Machine-learning estimates for possibly hypothetical materials (not calculations):

Zn2Be5O7 (space group C2, #5), (201) face, from the bulk band edges; ML-HSE06; ionization energy: 7.51 eV
C10H10Li2O8S2 (space group P21/c, #14), (11-3) face, from the bulk band edges; ML-r²SCAN+rVV10; ionization energy: 6.28 eV
Ca3BN3 (space group Cmcm, #63), (010) face, from the bulk band edges; ML-r2SCAN; ionization energy: 2.66 eV
Ge4Bi3RuO12 (space group C2/c), (010) surface, from the bulk band edges; ML-HSE06; ionization energy: 4.91 eV
Cu3CoF8 (space group P1, #1), (01-1) face, from the bulk band edges; ML-HSE06; ionization energy: 8.31 eV
BaSrYWO6 (space group P-1, #2), (001) face, from the bulk band edges; ML-r²SCAN+U; ionization energy: 2.33 eV
Zn2AsN3 (space group Cmc21), (010) surface, from the bulk band edges; ML-HSE06; ionization energy: 6.51 eV
Ca2PO3N (space group Pnma, #62), (010) face, from the bulk band edges; ML-HSE06; ionization energy: 6.07 eV